Calculated results with some random noise added

[approximate HSE06] monoclinic HfO2 (space group P21/c), 1NN complex of Y on the Hf sublattice with Ta substituting for Hf: charge-neutral pair binding energy = 4.45 eV
[approximate HSE06] bixbyite Sc2O3, nearest-neighbor pair of Si substituting for Sc and N replacing an O atom: binding energy of the complex formed via N_O(+3) + Si_Sc(+1) → N_O–Si_Sc(+4) = 0.94 eV
[approximate HSE06] 2H-WS2 (space group P63/mmc), one O atom in place of a host S atom adjacent to O at a site normally held by S: binding energy (positive if they attract) (Fermi level at mid-gap) = 0.17 eV
[approximate HSE06] alpha-quartz SiO2, tin on the silicon site next to a missing oxygen atom: equilibrium binding energy at mid-gap = 1.86 eV